Learned estimates of DFT results for real and hypothetical materials (not calculations)

compound; symmetry; theory; shear elastic modulus [GPa]
Rh₂HfAu; P6₃/mmc, No. 194; ML-r²SCAN; 72
CaMgSnSi2; I4mm; ML-r²SCAN; 16.8
Ag3As2; P63/mmc; ML-r2SCAN+rVV10; 13.9
NiTiMnGe₃; P3₁21, No. 152; ML-r²SCAN; 69
LiPbPO4; Pna21; ML-r²SCAN; 27.4
Fe₃AlH; Pm3̄m, No. 221; ML-r²SCAN; 67
CaZn; Pm3̄n, No. 223; ML-r²SCAN; 22.6
YMgPdIn; F-43m; ML-r²SCAN; 26.1
La6ZrP2Se3; C2/m; ML-r²SCAN; 36.8
AgHgSc₄Se₈; F4̄3m, No. 216; ML-r²SCAN; 13.1
Cu2WO5; C2/c; ML-r²SCAN; 45.4
Tl₂Mo₄O₁₃; R3m, No. 160; ML-r2SCAN+U; 22.9
DyAl₂Ge₂; P3̄m1, No. 164; ML-r²SCAN; 40.6
Ba2Pd6AlB; R-3m; ML-r²SCAN; 25.7
Ca₄AuSb₃; P2₁2₁2₁, No. 19; ML-r2SCAN+rVV10; 25.4
Sc₄HfN₄; I4/m, No. 87; ML-r²SCAN; 130